Machine-learning estimates, not calculations

We ran ML-estimated DFT-HSE06 on the Ge-Ga pair (Ge_Ga–Ga_i) in GaN and found that its pairing energy for (Ge_Ga–Ga_i)× from Ge_Ga• + Ga_i• + 2 e⁻ (positive = bound) is 0.37 eV.
When In migration by the interstitial mechanism in HfO2 in Pca21 (polar orthorhombic, charge +1) is calculated with ML-DFT-r2SCAN, the migration barrier is 1.63 eV.
When the Lu-vacancy pair (Lu_Ga–V_Ga) in GaAs is calculated with ML-estimated DFT-HSE06, the pairing energy for neutral pair from neutral constituents (positive = bound) is 0.32 eV.
We ran ML-predicted DFT-HSE06 on the C-vacancy pair (C_La–V_La) in hexagonal La2O3 in P-3m1 and found that its pairing energy for (C_La–V_La)′′ from C_La• + V_La′′′ (positive = bound) is 0.92 eV.